InAs(110)–ZrN interface; ML-r2SCAN; interfacial energy 1.43 J/m2
AlGaSb2(001)–Nb5Sb4 interface; ML-r2SCAN; interfacial energy 0.94 J/m2
CaAl2 on 3C-SiC(001); ML-r2SCAN; interfacial energy 1.83 J/m2
O-terminated diamond(100)–ZrGa interface; ML-r2SCAN; interfacial energy -4.83 J/m2
ZrBi on F-terminated diamond(001); ML-r2SCAN; interfacial energy -3.18 J/m2
Ti3SiC2 on InGaP2(110); ML-r2SCAN; interfacial energy -0.89 J/m2
HfNi2Si2 on BAs(001); ML-r2SCAN; interfacial energy 1.29 J/m2
PtGa2 on 4H-SiC(000-1); ML-r2SCAN; interfacial energy 1.59 J/m2
O-terminated diamond(110)–Rh interface; ML-r2SCAN; interfacial energy 2.70 J/m2
ErSi on InGaAs2(001); ML-r2SCAN; interfacial energy -0.41 J/m2
AlGaAs2(001)–Nb5Te4 interface; ML-r2SCAN; interfacial energy 0.63 J/m2
TiAl on AlN(000-1); ML-r2SCAN; interfacial energy 1.69 J/m2
GaAs(110)–CoSi2 interface; ML-r2SCAN; interfacial energy 1.52 J/m2
Si(110)–YPt2 interface, with P segregated at the interface; ML-r2SCAN; interfacial energy -0.08 J/m2
TiNi on InAs(001); ML-r2SCAN; interfacial energy 0.16 J/m2
O-terminated diamond(100)–AgZn interface; ML-r2SCAN; interfacial energy -1.95 J/m2